Surrogate-model predictions

Within ML-HSE06, the P_O-Sc_Hf complex in m-HfO2 is found to have an energy released by the reaction P_O(-1) + Sc_Hf(-1) → P_O–Sc_Hf(-2) of -0.16 eV.
A Li interstitial beside Al in place of one O atom in α-Al2O3 was studied in ML-predicted HSE06, where its pair binding energy (Al_O(0) + Li_i(+1) → Al_O–Li_i(+1)) equals 0.55 eV.